crystal, method, barrier height ΦBn [eV]
interface between La(001) and LaScO3(100), ML-r²SCAN+rVV10 with HSE06 band edges, 1.26
interface between CuZn(110) and BaO(001), ML-r²SCAN+rVV10 with HSE06 band edges, 1.61